Estimates, from a fitted model

# ML-estimated linear thermal expansion coefficient [10⁻⁶/K]; ML-estimated shear modulus [GPa]
BSeTe | 17.4 13.0
CrRbSe2 | 15.0 28.3
C2N2Pd | 17.7 9.5
Al2O18Si6Zn3 | 1.4 59
KO8SmW2 | 10.7 38.7
RhSi2 | 8.7 49.0
O5RbTiV | 10.7 41.3
Be0.92OZn0.08 | 7.5 123
GdNaO8W2 | 11.8 39.3
AlFe2Hf | 10.8 99
CuLaS4Ti (No. 74) | 14.2 35.5
magnesium monofluoride (No. 225) | 21.7 42.3
Cr2TiSn | 12.4 62
Mo4O3 | 7.5 92
Hf2Tl2CO7 | 10.8 36.3
Ba0.06Ca0.94RuO3 | 10.3 68
BrHoMoO4 | 11.5 26.5
FeIn3 (No. 204) | 14.5 47.5
Al0.37Ga0.63N | 4.0 121
Ce2CrS (No. 194) | 12.9 31.7
Mn0.97Mg0.019Ni0.001Ca0.01SiO3 | 9.8 55
GaRb3 | 51.5 1.75
CaH6Ti | 14.3 34.2
BaNi3O14P4 | 11.1 56
CoO4V | 9.1 58
Sm2Ge2O7 (P41) | 8.0 56